Estimated by a model fitted to DFT

Crystal; Symmetry; System; Method; Remark; Result
hexagonal La2O3; -; V_La vacancy beside a Re atom occupying a La site; ML-predicted HSE06; shallow levels aren't counted; thermodynamic 0/-1 level above the valence band 2.28 eV
Si-I; -; Sb on Si's site next to Zn on Si's site; ML-estimated HSE06; shallow levels aren't counted; ε(0/-1) − E_V 0.29 eV
zinc-blende GaP; F-43m; Se on P's site next to interstitial vanadium (V, which isn't a vacancy); ML-hybrid DFT (HSE06); shallow levels aren't counted; (2+/+) charge transition level above the VBM 1.2 eV
wurtzite BeO; P63mc; N on O's site next to interstitial H; ML-estimated HSE06; shallow levels aren't counted; +1/0 level, VBM-referenced 0.56 eV
theta-Al2O3; -; Ge on Al's site next to Hf on Al's site; surrogate HSE06; shallow levels aren't counted; transition level above valence band (0/-1) 5.89 eV
hafnon, HfSiO4; -; Sb_Si-H_i pair; surrogate HSE06; shallow levels aren't counted; energy of the +2/0 transition above the valence band top 3.66 eV
monoclinic HfO2; P21/c; W on the Hf sublattice with one Br atom in place of a host O atom as its nearest neighbour; surrogate HSE06; shallow levels aren't counted; ε(-3/-4) − E_V 5.61 eV
h-BN; P63/mmc; single Si atom replacing N directly beside one Lu atom in place of a host B atom; ML-predicted HSE06; shallow levels aren't counted; thermodynamic charge transition level (0/-1) from the valence band 3.36 eV
wurtzite AlN; -; C_N-Te_N complex; ML-predicted HSE06; shallow levels aren't counted; ε(+3/+2) − E_V 0.5 eV
β-Ga2O3; -; Al atom occupying a Ga site paired with N substituting for O; ML-HSE06; shallow levels aren't counted; ε(+1/0) − E_V 1.67 eV
anatase (TiO2); -; substitutional N on the O sublattice next to a Be atom at an interstitial site; ML-HSE06; shallow levels aren't counted; +8/+7 thermodynamic level (from VBM) 0.67 eV
rutile GeO2; -; Y on Ge's site next to interstitial Mn; surrogate HSE06; shallow levels aren't counted; ε(0/-1) referenced to the valence band edge 3.6 eV
zinc-blende BAs; -; single Cl atom replacing As as a nearest neighbour of N at an interstitial site; estimated HSE06; shallow levels aren't counted; transition level above valence band (+1/0) 1.2 eV
MgO; Fm-3m; Cu-on-Mg substitution paired with one Mg atom in an interstitial position at nearest-neighbour distance; surrogate HSE06; shallow levels aren't counted; +1/-1 thermodynamic level (from VBM) 6.12 eV
2H-WS2; P63/mmc; Mg on W's site next to interstitial vanadium (V, which isn't a vacancy); estimated HSE; shallow levels aren't counted; (0/+1) defect level above the top of the valence band 0.07 eV
α-quartz SiO2; -; complex of a H atom at an interstitial site and a Na interstitial; ML-predicted HSE06; shallow levels aren't counted; thermodynamic +2/0 level above the valence band 3.68 eV
B4 ZnO; -; Nb_Zn-Sn_Zn complex; ML-HSE06; shallow levels aren't counted; +5/+4 ionization level above the VBM 0.93 eV
CuAu-I ordered InGaAs2; P-4m2; complex of interstitial Cr and an interstitial Ni atom at nearest-neighbour separation, an ordered alloy; ML-estimated HSE06; shallow levels aren't counted; ε(+2/+1) referenced to the valence band edge 0.09 eV
beta-Si3N4; -; Zr occupying one Si site as a nearest neighbour of an extra O atom between lattice sites; ML-HSE06; shallow levels aren't counted; 0/-2 ionization level above the VBM 2.33 eV
diamond-cubic Ge; -; As on Ge's site next to interstitial Cu; ML-estimated HSE06; shallow levels aren't counted; +2/0 level relative to the VBM 0.55 eV
zinc-blende GaSb; -; single Sr atom replacing Ga and the Cl interstitial side by side; ML-HSE06; shallow levels aren't counted; transition level above valence band (0/-2) 0.6 eV
4H-SiC; -; one Nb atom in place of a host Si atom next to the Be interstitial; ML-estimated HSE06; shallow levels aren't counted; (+1/0) level measured from the valence band maximum 2.3 eV
bixbyite In2O3; Ia-3; interstitial Cu in the first coordination shell of In occupying one O site; ML-estimated HSE06; shallow levels aren't counted; transition level for +7/+6 relative to the VBM 0.55 eV
zinc-blende AlAs; -; Ba on Al's site next to interstitial Na; estimated HSE06; shallow levels aren't counted; thermodynamic +2/+1 level above the valence band 0.16 eV